Estimates, from a fitted model

For each compound: ML-estimated lattice constant a [nm]; ML-estimated Debye temperature [K]
La₃ZnGaSe₇ (P6₃, hexagonal): 1.02, 231
Si₆₅Pt₂₃Au₁₂ (Fm3̄m, cubic): 0.513, 313
ZnCu1.32Ag0.68SnSe4 (I-4): 0.576, 225
CaHoFeCuO₅ (P4mm, tetragonal): 0.375, 426
NaFeCu7Ge2Cl9O8 (P63/mmc): 0.74, 249
YbGe₁₀ (Im3̄, cubic): 0.89, 284
AuCu₂Pt (Fm3̄m, cubic): 0.421, 249
K₂PdI₆ (P4/mnc, tetragonal): 0.87, 110
Li0.95Na0.05Ni0.3Al0.2Co0.5O2 (R-3m): 0.303, 627
GdTc₂ (P6₃/mmc, hexagonal): 0.66, 236
Pb₂As₂Te₂S₃ (P3̄m1, trigonal): 0.427, 178
Mn₂PtO₄ (Fd3̄m, cubic): 0.90, 384
BaLuSi₄N₇ (P6₃mc, hexagonal): 0.577, 635
SiTe₃S₈ (Ia3̄, cubic): 1.08, 180
LaZn₀.₈I₀.₂ (Pm3̄m, cubic): 0.417, 189
ZnCsHf₂F₁₁ (I4/m, tetragonal): 0.90, 243
Ti₀.₈Zr₀.₂₇₄Al₀.₇₄₀₈Tl₀.₁₈₅₂ (P4/mmm, tetragonal): 0.406, 415
SrIn (Pm3̄m, cubic): 0.423, 188
AgMgCoF₆ (P4₂/mnm, tetragonal): 0.516, 356
AgS₃ (Fm3̄m, cubic): 0.81, 199
ZnCr₂S₀.₁₂Se₃.₈₈ (Fd3̄m, cubic): 1.07, 276
LiPb2H4 (Fd-3m): 0.78, 158
BaPt₅As (P4/mmm, tetragonal): 0.441, 224
La₂₁Sn₇Rh₈C₁₂ (Fm3̄m, cubic): 1.11, 237
Mo₀.₈₁₃Zr₀.₀₃₄B₁.₉₂Si₀.₀₈ (P6/mmm, hexagonal): 0.310, 773
CuSnCl₆ (R3̄, rhombohedral): 0.65, 177
Nb₄Sb₃ (I4̄3d, cubic): 1.01, 282
CeAgAs (P6̄2m, hexagonal): 0.537, 235
Zn₈Ni₅ (I4̄3m, cubic): 0.70, 379
Eu₂ScTaO₇ (Fd3̄m, cubic): 0.97, 439
ScMn₄Cr₂Ge₆ (P6/mmm, hexagonal): 0.521, 500
Co6BMo6 (Fd-3m): 1.01, 484